Estimates, from a fitted model

For each compound: ML-estimated index of refraction; ML-estimated static dielectric constant
Zn0.67Cd0.33SnAs2 [I-42d, No. 122] | 3.8 15.1
LiNiCl3 [Pm-3m, No. 221] | 1.8 6.5
Cs2Ba2S3O12 | 1.6 7.9
Al2Cd3Ge3O12 | 1.9 11.8
CsAg(OC)2 | 1.8 6.4
Rb3Sr7Ge4Se3N9 | 2.2 12.0
Au2CdFKO6Zn2 | 2.0 9.8
Na3HoBr6 | 1.7 6.8